At the ML-r²SCAN level, H4 Mg2 Os1 (space group Cmcm, orthorhombic) shows a low-frequency dielectric constant of 13.3.
At the ML-HSE06 level, ordered Ge₀.₈₇₅Si₀.₁₂₅O₂ (space group Cmmm, orthorhombic) shows a low-frequency dielectric constant of 12.7.
According to ML-r²SCAN, Ag2 O6 Si2 Zn1 (space group P2₁, monoclinic) has a low-frequency dielectric constant of 7.7.
At the ML-r²SCAN and HSE06 level, CdZnAlAsSe2 (space group P2/m) shows a low-frequency dielectric constant of 9.7.
According to ML-r²SCAN, In2 P1 S9 Zn5 (space group P1, triclinic) has a low-frequency dielectric constant of 10.0.
According to ML-r²SCAN+U and HSE06, B3 Ge2 Li7 O12 (space group P-4, tetragonal) has a low-frequency dielectric constant of 7.1.
At the ML-r²SCANh level, Be1 Mg2 O3 (space group Pmn2₁, orthorhombic) shows a low-frequency dielectric constant of 6.9.
At the ML-r²SCAN0 level, Sr(AtO₃)₂·H₂O (space group P2₁/c, monoclinic) shows a low-frequency dielectric constant of 10.3.
According to ML-r²SCAN+U and HSE06, Ni1 O6 Sb1 V2 (space group R3, rhombohedral) has a low-frequency dielectric constant of 17.4.
At the ML-r²SCAN level, BiSnF7 (space group P21) shows a low-frequency dielectric constant of 10.8.
At the ML-r²SCAN level, LaY3Co4S12 (space group P-1) shows a low-frequency dielectric constant of 23.4.
According to ML-r²SCAN, In1 N2 Y1 (space group I-42d, tetragonal) has a low-frequency dielectric constant of 12.7.